crystal  symmetry  theory  spin polarization of the density of states at the Fermi level [%]
Y2Cr2In  Immm  ML-r2SCAN  -3
Zr12Cu2Hg3BiF6  P312  ML-r²SCAN+U  1
La2FeMn  P4/mmm  ML-r2SCAN  -24
NiIn4PbS8  R3m  ML-r2SCAN  29